# Surrogate-model predictions for materials that may not exist (not calculations)

cubic NbN (100)/orthorhombic CaSc₂O₄ (001) / ML-r2SCAN+rVV10 with HSE06 band edges (remark: this method failed a lab check) / p-type SBH 4.18 eV
orthorhombic TaNi₃ (100)/orthorhombic BaZnF₄ (010) / ML-r2SCAN+rVV10 with HSE06 band edges (remark: this method failed a lab check) / p-type SBH 5.87 eV
NaCl-type NdTe (100)/orthorhombic Sb₂S₃ (100) / ML-r2SCAN+rVV10 with HSE06 band edges (remark: this method failed a lab check; 4f levels left out) / p-type SBH 1.63 eV
tetragonal TiAl₃ (001)/orthorhombic MgTe₂O₅ (010) / ML-r2SCAN+rVV10 with HSE06 band edges (remark: this method failed a lab check) / p-type SBH 1.68 eV
Pm-3m HoTl(100) on Fm-3m PbTe(100) / ML-r2SCAN+rVV10 with HSE06 band edges (remark: this method failed a lab check; 4f levels left out) / p-type SBH 0.63 eV
cubic LuS (100)/orthorhombic Sr₂In₂O₅ (100) / ML-r2SCAN+rVV10 with HSE06 band edges (remark: this method failed a lab check) / p-type SBH 2.31 eV
pyrite-type CuS₂ (110)/α-B₆O (01-12) / ML-r2SCAN+rVV10 with HSE06 band edges (remark: this method failed a lab check) / p-type SBH 1.32 eV
bcc V (100)/cubic MgS (100) / ML-r2SCAN+rVV10 with HSE06 band edges (remark: this method failed a lab check) / p-type SBH 3.43 eV
α-Al (100)/orthorhombic K₂PtS₂ (011), lattice match 2 / ML-r2SCAN+rVV10 with HSE06 band edges (remark: this method failed a lab check) / p-type SBH 1.26 eV
cubic ScAl₃ (110)/cubic BaSe (100) / ML-r2SCAN+rVV10 with HSE06 band edges (remark: this method failed a lab check) / p-type SBH 2.24 eV
hexagonal TaS₂ (0001)/β-TeO₃ (0001) / ML-r2SCAN+rVV10 with HSE06 band edges (remark: this method failed a lab check) / p-type SBH 3.47 eV
Pnnm Pd2B(101) on Cmc21 Ge2ON2(110) / ML-r2SCAN+rVV10 with HSE06 band edges (remark: this method failed a lab check) / p-type SBH 2.43 eV
Pm-3m TbZn(110) on Fd-3m ZnAl2O4(100) / ML-r2SCAN+rVV10 with HSE06 band edges (remark: this method failed a lab check; 4f levels left out) / p-type SBH 4.15 eV
orthorhombic Mo₂C (010)/rhombohedral MgTiO₃ (0001) / ML-r2SCAN+rVV10 with HSE06 band edges (remark: this method failed a lab check) / p-type SBH 4.61 eV
orthorhombic Ni₂Ge (001)/hexagonal BaAgSb (0001) / ML-r2SCAN+rVV10 with HSE06 band edges (remark: this method failed a lab check) / p-type SBH -0.31 eV
orthorhombic ZrSi (001)/hexagonal MoS₂ (0001), lattice match 2 / ML-r2SCAN+rVV10 with HSE06 band edges (remark: this method failed a lab check) / p-type SBH 1.10 eV